Machine-learning estimates for real and hypothetical materials (not simulated directly)

Task: estimate the ML-r2SCAN result for RhCu8Zn2 (space group C2/m).
Answer: ρ_0λ product 10.9 ×10⁻¹⁶ Ω m²

Q: What does ML-r2SCAN give for InMg2 (space group Imma)?
A: The ρ_0λ product is 11.4 ×10⁻¹⁶ Ω m².

Task: estimate the ML-r2SCAN result for Sc4AlAgIrRh (space group Fmmm).
Answer: ρ_0λ product 17.7 ×10⁻¹⁶ Ω m²

Q: What does ML-r2SCAN give for UMn4Sn (space group F-43m)?
A: The ρ_0λ product is 23.2 ×10⁻¹⁶ Ω m².

Q: What does ML-r2SCAN give for Y4V2Ga3N3 (space group C2/c)?
A: The ρ_0λ product is 38.7 ×10⁻¹⁶ Ω m².

Q: What does ML-r2SCAN give for CaScNiAg2 (space group I-4m2)?
A: The ρ_0λ product is 14.8 ×10⁻¹⁶ Ω m².

Task: estimate the ML-r2SCAN result for Ba5Zn4Ga (space group P4/mmm).
Answer: ρ_0λ product 17.5 ×10⁻¹⁶ Ω m²

Task: estimate the ML-r2SCAN+U result for Ba3Bi2FeO9 (space group C2).
Answer: ρ_0λ product 131 ×10⁻¹⁶ Ω m²

Task: estimate the ML-r2SCAN result for LaPd8Cu4 (space group I4/mmm).
Answer: ρ_0λ product 18.4 ×10⁻¹⁶ Ω m²

Task: estimate the ML-r2SCAN result for Ta3WCo2 (space group P-42m).
Answer: ρ_0λ product 16.3 ×10⁻¹⁶ Ω m²

Task: estimate the ML-r2SCAN result for Ca2Zn3Al (space group P63/mmc).
Answer: ρ_0λ product 17.4 ×10⁻¹⁶ Ω m²

Task: estimate the ML-r2SCAN result for Ca4NiGa (space group P21/m).
Answer: ρ_0λ product 30.9 ×10⁻¹⁶ Ω m²

Q: What does ML-r2SCAN give for ErNiMg4 (space group Cmcm)?
A: The ρ_0λ product is 15.4 ×10⁻¹⁶ Ω m².

Q: What does ML-r2SCAN give for LaMg2In2 (space group I4/mmm)?
A: The ρ_0λ product is 27.3 ×10⁻¹⁶ Ω m².

Q: What does ML-r2SCAN give for Pr2YMg (space group P4mm)?
A: The ρ_0λ product is 24.1 ×10⁻¹⁶ Ω m².

Q: What does ML-r2SCAN give for Zr4InC2Se (space group P-6m2)?
A: The ρ_0λ product is 31.5 ×10⁻¹⁶ Ω m².

Q: What does ML-r2SCAN give for ZrMgGa4 (space group F-43m)?
A: The ρ_0λ product is 15.9 ×10⁻¹⁶ Ω m².

Q: What does ML-r2SCAN give for Np2AgC2 (space group C2/c)?
A: The ρ_0λ product is 41.7 ×10⁻¹⁶ Ω m².

Q: What does ML-r2SCAN give for TiCo8 (space group I4/mmm)?
A: The ρ_0λ product is 11.4 ×10⁻¹⁶ Ω m².

Q: What does ML-r2SCAN give for RhSi64 (space group P-43m)?
A: The ρ_0λ product is 80 ×10⁻¹⁶ Ω m².

Task: estimate the ML-r2SCAN result for ScGa3Mo8 (space group R3m).
Answer: ρ_0λ product 14.0 ×10⁻¹⁶ Ω m²

Q: What does ML-r2SCAN give for VPd5 (space group Cmmm)?
A: The ρ_0λ product is 11.7 ×10⁻¹⁶ Ω m².

Task: estimate the ML-r2SCAN result for YFeRuB2 (space group I-4m2).
Answer: ρ_0λ product 17.1 ×10⁻¹⁶ Ω m²

Task: estimate the ML-r2SCAN result for VNi6Sn2Pd11 (space group P63/m).
Answer: ρ_0λ product 19.9 ×10⁻¹⁶ Ω m²